Machine-learning estimates, not calculations

Crystal & Method & Remark & Work of separation [J/m²] \\
\hline
cubic LuPd (110)/cubic YB$_6$ (110) junction & estimated r2SCAN+rVV10 & - & 2.92 \\
hexagonal Tc (10-11)/orthorhombic SrSi$_6$N$_8$ (010) junction & estimated r2SCAN+rVV10 & this method failed a lab check: work of separation & 2.77 \\
I4/mmm In(101) on P4/mmm SrNb4O6(001) & estimated r2SCAN+rVV10 & - & 0.9 \\
orthorhombic Cu$_2$SnTe$_3$ (010)/cubic CoCr$_2$O$_4$ (110) junction & estimated r2SCAN+rVV10 & this method failed a lab check: work of separation & 1.03 \\
cubic LiTl (111)/rhombohedral PdCoO$_2$ (0001) junction & estimated r2SCAN+rVV10 & - & 3.25 \\
Pnnm PtGe2(101) on Fm-3m HfN(100) & estimated r2SCAN+rVV10 & - & 2.42 \\
I4/mcm V5Si3(110) on Fm-3m ThN(110) & estimated r2SCAN+rVV10 & - & 2.6 \\
cubic LaCd (100)/cubic ScS (100) junction & estimated r2SCAN+rVV10 & - & 1.12 \\